These calculated values have been blurred a little, so none is exact

HfO2 (hafnia) (Pca2_1), Si-for-Hf substitution neighboring a Ti-for-Hf substitution (Si_{Hf}–Ti_{Hf}) by approximate HSE06 hybrid DFT (remark: Si_Hf–Ti_Hf(-4) may not be converged) -> binding energy E_b (isolated defects minus complex) for Si_{Hf}²⁻ + Ti_{Hf}²⁻ -> (Si_{Hf}-Ti_{Hf})⁴⁻ 0.02 eV
4H-silicon carbide (P6_3mc), Ga-for-Si substitution neighboring a P-for-Si substitution (Ga_{Si}–P_{Si}) by approximate HSE06 hybrid DFT -> binding energy E_b (isolated defects minus complex) for Fermi energy at the valence band edge 0.36 eV